Estimates, from a fitted model

Columns: ML-estimated volume per atom [Å³]; ML-estimated bulk modulus [GPa]; ML-estimated indentation hardness [HV]; ML-estimated modulus of elasticity [GPa]; ML-estimated Debye temperature θ_D [K]
Ga2Pd0.2Ir0.8 15.7 150 593 166 307
NdSeF 19.5 90 410 122 314
B7INF4 14.8 19 490 28.7 258
Ba2Na2BiYO 30 34 190 46.4 192
NdAl3Pt (I4mm) 19.1 100 547 138 340
Zr0.06Ga0.94F3.1 12.0 28 400 85 422
ErCoSe 18.4 90 533 122 267
Cd2H6Pt 10.4 42 170 50.0 238
KLiMg2Si4Se10F2 24 29 230 36.7 221
Na2PtC6N6 19.2 15 150 12.4 172
MgBiBS4 21 36 210 47.1 248
Bi9As2IO18 16.4 60 310 69 228
CaMoSiO5 11.9 120 900 162 541
CaCeBr4 32 25 110 29.6 170
Sm5C2I9 35 24 160 31.0 143
BiCo5ClO11 11.9 110 644 106 373